# Surrogate-model predictions for possibly hypothetical materials (not simulated directly)

Calculations on N substituting for O in Bi2P4O13 [C2/c, no. 15] with ML-DD-RSH-CAM (remark: further charges may be stable) yield a trap level E_t − E_v (+/0) of 1.74 eV. With ML-r2SCAN, we obtain for HgBi2TeS3 (010) [Pm, no. 6] an E_vac − E_VBM of 5.44 eV. Calculations on SrY3Ni6 [Fm-3m, no. 225] with ML-r2SCAN yield a plasma frequency ω_p of 2.47 eV. With ML-RPBE, we obtain for SnCo5Ge3 (10-10) [P63/mcm, no. 193] a ΔE_C (RPBE) of 2.39 eV. Calculations on YInSiO4 (101) [Pnma, no. 62] with ML-r2SCAN+D4 yield a surface energy γ of 0.60 J/m². Calculations on the Si1−xGex (x = 0.84375)/Si1−xSnx (x = 0.125) interface, coherently strained to (001)-oriented Ge with ML-HSE06+SOC (remark: this method failed a lab check) yield a ΔE_c (Si0.875Sn0.125 relative to Si0.15625Ge0.84375) of -0.51 eV. With ML-r2SCAN+rVV10, we obtain for the (101) surface of Ge2Mo3 [I4/mmm] a WF of 4.60 eV. With ML-r2SCAN, we obtain for La2Pd4Al3Ga [P2/m, no. 10] a plasma frequency ω_p of 4.05 eV. With ML-r2SCAN+rVV10, we obtain for amorphous Sn39Zn26Ge21Si14 oxide (remark: a learned potential made the glass) a tensile modulus of 96 GPa. Calculations on Cu3Ba2O5 [P1] with ML-r2SCAN yield a predicted energy gap of 0.51 eV. Calculations on a-SiO2/(Cs,Sn)O_x/a-HfO2 (Cs:Sn = 75:25 in the interlayer) with ML-r2SCAN (remark: a learned potential made the glass; this method failed a lab check; the HfO2 is largely crystalline) yield a threshold-voltage change (ΔV_TH) of -1.749 V. Calculations on In0.5Al0.0625Ga0.4375As/ZnSe on InP(001) with ML-HSE06+SOC (remark: this method failed a lab check) yield a ΔE_v (In0.5Al0.0625Ga0.4375As relative to ZnSe) of 0.69 eV.